Crystal  Space group  System  Theory  Energy of formation [eV]
LiMgNb4O8  R-3m  neutral vacancy on the O sublattice (VO), under oxygen-rich conditions  ML-r2SCAN meta-GGA  5.5